Machine-learning estimates, not calculations

Calculations on a rhenium–cobalt defect pair (Re_{In}–Co_{i}) in c-In2O3 with estimated DFT-HSE06 yield a pair binding energy (positive if bound) for Fermi energy at mid-gap of -1.93 eV.
With ML-estimated DFT-HSE06, we obtain for a platinum–fluorine defect pair (Pt_{C}–F_{i}) in 4H-SiC (space group P63mc) a pair binding energy (positive if bound) for Pt_{C}⁺² + F_{i}⁺¹ ⇌ (Pt_{C}–F_{i})⁺³ of 1.38 eV.
With ML-estimated DFT-HSE06, we obtain for Zr on Ge's site next to interstitial Na in α-quartz GeO2 (space group P3121) a pair binding energy (positive if bound) for Fermi energy at the conduction band edge of 0.59 eV.
Calculations on a gallium–tellurium defect pair (Ga_{Al}–Te_{O}) in theta-Al2O3 with ML-estimated DFT-HSE06 yield a pair binding energy (positive if bound) for neutral defects of 0.3 eV.